Output of a DFT surrogate for real and hypothetical materials (not simulated directly):

With ML-r²SCAN+D3, we obtain for amorphous Ge16Si18Sb34S32 (remark: a learned potential made the glass) a formation energy E_f of -0.17 eV/atom.
With ML-r2SCAN, we obtain for Au at infinite dilution in face-centered cubic nickel an E_sol relative to the pure solute element of 0.87 eV.